Calculated results with some random noise added

When Ru migration by the interstitial mechanism in BN (F-43m) (zinc-blende, charge +1, unpaired electrons: 1) is calculated with approximate HSE06, the migration energy (in all three dimensions) is 2.46 eV.

We ran approximate r2SCAN on Ag atom at an interstitial site with charge +2 in SnO2 (rutile, unpaired electrons: 1) and found that its long-range migration barrier (along [0 0 1]) is 0.2 eV.

We ran approximate r2SCAN on the C_O–V_O complex in the 0 charge state in SrTiO3 (tetragonal) and found that its migration barrier (in all three dimensions) is 2.39 eV.

When substitutional Sb on the Si sublattice diffusing with a Si vacancy in the 0 charge state in SiC (F-43m) (3C, unpaired electrons: 1) is calculated with approximate r2SCAN, the migration barrier (in all three dimensions) is 4.22 eV.

When the 0 state of Cu_i in C (Fd-3m) (diamond-cubic, unpaired electrons: 1) is calculated with approximate r2SCAN, the activation energy for migration (in all three dimensions) is 0.32 eV.

When Si hopping via vacancies in ZrO2 (P21/c) (monoclinic, on Zr's site, paired with a vacancy of Zr, charge -4) is calculated with approximate HSE06, the activation energy for migration (within the (0 1 -1) plane) is 4.62 eV.

When Au interstitial in the +1 charge state in zinc-blende GaP is calculated with approximate r2SCAN, the hopping barrier for long-range diffusion (in all three dimensions) is 0.33 eV.

We ran approximate r2SCAN on interstitial tin diffusion in Al2O3 (R-3c) (corundum, charge +4) (remark: 1 of the search's elastic bands or relaxations gave no result, which could hide a lower path; In r2SCAN a form with the displaced host atom further from the guest, or the host further rearranged, lies up to 0.4 eV below the lowest compact form) and found that its long-range migration barrier (in all three dimensions) is 3.61 eV.

When Sn_Zr–V_Zr pair in ZrN (Fm-3m) (rock-salt) is calculated with approximate r2SCAN, the diffusion barrier (in all three dimensions) is 3.35 eV.

When mobile interstitial Co, q = +1 in BeO (P63mc) (wurtzite, unpaired electrons: 2) is calculated with approximate HSE06, the migration enthalpy (within the (0 0 1) plane) is 1.14 eV.

We ran approximate r2SCAN on Sb atom at an interstitial site [+3] in LiTaO3 (R3c) (rhombohedral) and found that its migration barrier (within the (0 0 1) plane) is 4.3 eV.

When interstitial P atoms in the +1 charge state in cuprite Cu2O is calculated with approximate HSE06 (remark: At the highest saddle the closed shell isn't the lowest electronic state), the kinetic barrier to long-range diffusion (in all three dimensions) is 1.12 eV.

When Ga_i carrying total charge +1 in hexagonal La2O3 is calculated with approximate HSE06, the diffusion barrier (within the (0 0 1) plane) is 1.86 eV.

We ran approximate r2SCAN on Li_i in the +1 charge state in rock-salt MgO and found that its migration barrier (in all three dimensions) is 0.97 eV.

When Ar_int in the 0 charge state in Sc2O3 (bixbyite) is calculated with approximate r2SCAN, the migration barrier (in all three dimensions) is 2.41 eV.

We ran approximate HSE06 on Cr on interstitial sites with charge 0 in ZnTe (F-43m) (zinc-blende, unpaired electrons: 4) (remark: The search reached its limit of time before it had tried every likely hop, so a lower path is likelier than usual; In r2SCAN, at the highest saddle, a mostly filled level lies 0.15 eV above the host's conduction edge, so with that method's gap the defect may not hold this charge there; The lowest form's or the saddle's largest moves, in the smaller cell and then in HSE06, add up to over 0.8 Å, so HSE06's value is less sure) and found that its migration barrier (in all three dimensions) is 0.85 eV.

When P_Si–V_Si pair in CoSi2 (Fm-3m) (fluorite-type) is calculated with approximate r2SCAN, the migration barrier (in all three dimensions) is 2.85 eV.